Values estimated by a neural network for possibly hypothetical materials (not simulated directly):

We ran ML-r2SCAN on a learned potential's paths on Sn vacancy migration in orthorhombic SnHfSrS$_{5}$ (space group Imma) (ion charge: 1, path: the easiest) and found that its diffusion energy barrier is 1.0 eV.

When monoclinic Cu$_{2}$BiSbS$_{4}$ (space group Cm) is calculated with ML-HSE06 with spin-orbit coupling, the predicted band gap E$_{g}$ is 1.2 eV.

We ran ML-r2SCAN+rVV10 with HSE06 band edges on the In (001)/1L-ZrNCl contact (remark: this method failed a lab check) and found that its Φ$_{Bn}$ is 0.2 eV.

When Rb4KNp3O12 (space group #229) is calculated with ML-DFT-r2SCAN, the predicted band gap E$_{g}$ is 0.9 eV.